| compound | theory | remark | predicted band gap energy by the Tauc method [eV] |
|---|---|---|---|
| amorphous Bi43Nb36In18W3 oxide | ML-r²SCAN with HSE06's shift | a learned potential made the glass; this method failed a lab check | 3.72 |
| melt-quenched amorphous tellurium bismuth titanium oxide (Te0.56Bi0.38Ti0.06O1.81) | ML-r²SCAN with HSE06's shift | a learned potential made the glass; this method failed a lab check | 3.54 |
| melt-quenched amorphous yttrium barium oxide (Y0.64Ba0.36O1.32) | ML-r²SCAN with HSE06's shift | a learned potential made the glass; this method failed a lab check | 4.57 |
| melt-quenched amorphous Sn-Te-As (36 at.% Te and 7 at.% As, balance Sn) | ML-r²SCAN with HSE06's shift | a learned potential made the glass; this method failed a lab check | 0.27 |
| melt-quenched amorphous Al20.4La9.8B6.8Si5.5O39.7N17.8 | ML-r²SCAN with HSE06's shift | a learned potential made the glass; this method failed a lab check | 4.69 |
| melt-quenched amorphous Mo-Te-Sn-S (30 at.% Te, 22 at.% Sn and 17 at.% S, balance Mo) | ML-r²SCAN with HSE06's shift | a learned potential made the glass; this method failed a lab check | 1.25 |
| melt-quenched amorphous silicon magnesium yttrium oxide (Si0.6Mg0.29Y0.11O1.655) | ML-r²SCAN with HSE06's shift | a learned potential made the glass; this method failed a lab check | 6.41 |
| amorphous Hf32K23Si23Al22 oxynitride with 12% N | ML-r²SCAN with HSE06's shift | a learned potential made the glass; this method failed a lab check | 4.80 |
| amorphous Sb11Ge8Se81 | ML-r²SCAN with HSE06's shift | a learned potential made the glass; this method failed a lab check | 1.44 |
| amorphous Hf66Y24Ti10 oxide | ML-r²SCAN with HSE06's shift | a learned potential made the glass; this method failed a lab check | 4.48 |
| amorphous Al46Ga44Si10 oxide | ML-r²SCAN with HSE06's shift | a learned potential made the glass; this method failed a lab check | 4.29 |
| amorphous Ta60Ti21Hf19 oxide | ML-r²SCAN with HSE06's shift | a learned potential made the glass; this method failed a lab check | 4.42 |